Estimated by a model fitted to DFT

ML-estimated HSE06 hybrid DFT run on m-HfO2, In_Hf-Hf_i complex finished: binding energy (positive if they attract) (Fermi level at the conduction band's bottom) = 0.69 eV
ML-HSE06 hybrid DFT run on 2H-MoS2 in P63/mmc, no. 194, B_Mo-S_i complex finished: binding energy (positive if they attract) (between neutral defects) = 2.51 eV
ML-HSE06 hybrid DFT run on rutile TiO2, Ca_Ti-Li_i complex finished: binding energy (positive if they attract) (between neutral defects) = 2.88 eV
ML-HSE06 hybrid DFT run on ZB InP, Sc_In-Be_i complex finished: binding energy (positive if they attract) (Sc_In(0) + Be_i(+2) → Sc_In–Be_i(+2)) = 0.16 eV